Surrogate-model predictions

Within ML-HSE06, the Sc_Ga substitutional defect next to a single N interstitial in wurtzite GaN is found to have a neutral-state association energy of 0.52 eV.